Estimates for ideal, clean interfaces

Compound  Method  Remark  Work of separation [J/m²]
orthorhombic HfSi(210) grown on rhombohedral NaYS2(0001)  ML-estimated r2SCAN+rVV10  this method failed a lab check: work of separation  0.32
Fm-3m LaN(100) on F-43m ScPtSb(110)  ML-estimated r2SCAN+rVV10  -  1.34
face-centered cubic Pd(111) grown on orthorhombic SnS(100)  ML-estimated r2SCAN+rVV10  this method failed a lab check: work of separation  1.78
P63/mmc MoSe2(0001) on Pnnm OsSb2(110)  ML-estimated r2SCAN+rVV10  -  0.33